Output of a DFT surrogate for materials that may not exist

Calculations on Fe14AlGe in Cmmm with ML-DFT-r2SCAN yield a lowest plasma frequency of 4.30 eV.

With ML-DFT-r2SCAN, we obtain for NiIrFeNb in P4/mmm a lowest plasma frequency of 4.28 eV.

With ML-DFT-r2SCAN, we obtain for ordered Mg2PtGe0.5Si0.5 in P-6m2 a lowest plasma frequency of 1.60 eV.

With ML-DFT-r2SCAN, we obtain for HoPd5Si in P4/mmm a lowest plasma frequency of 3.71 eV.

Calculations on SnAgV6 in P-6m2 with ML-DFT-r2SCAN yield a lowest plasma frequency of 1.42 eV.

With ML-DFT-r2SCAN, we obtain for Ir3Cd8TaMg10 in P3m1 a lowest plasma frequency of 2.55 eV.

Calculations on Zn2CoTb in P-1 with ML-DFT-r2SCAN yield a lowest plasma frequency of 2.04 eV.

With ML-DFT-r2SCAN, we obtain for RhCu2Nb6Zr4 in Immm a lowest plasma frequency of 3.04 eV.

With ML-DFT-r2SCAN, we obtain for InMoCr2 in P4/mmm a lowest plasma frequency of 1.75 eV.

Calculations on Mn3Cr3Rh2F8 in P-1 with ML-DFT-r2SCAN yield a lowest plasma frequency of 0.04 eV.

With ML-DFT-r2SCAN, we obtain for Zn4SrLi2 in I4/mmm a lowest plasma frequency of 4.50 eV.

Calculations on Ga4Ge3 in I4/mmm with ML-DFT-r2SCAN yield a lowest plasma frequency of 7.07 eV.

With ML-DFT-r2SCAN, we obtain for ordered Sr0.25Ca1.75Ga2Ag3 in C2/m a lowest plasma frequency of 2.82 eV.

Calculations on Pt7YP2 in I4/mmm with ML-DFT-r2SCAN yield a lowest plasma frequency of 3.83 eV.

Calculations on Sc4AuN3 in P6_3/mmc with ML-DFT-r2SCAN yield a lowest plasma frequency of 1.77 eV.

Calculations on HoTiMo2 in P4/mmm with ML-DFT-r2SCAN yield a lowest plasma frequency of 4.64 eV.